Compound, Symmetry, Theory, Intraband plasma frequency [eV]
orthorhombic Pt6Rh5Mo, "Cmmm, #65", ML-DFT-r2SCAN, 5.06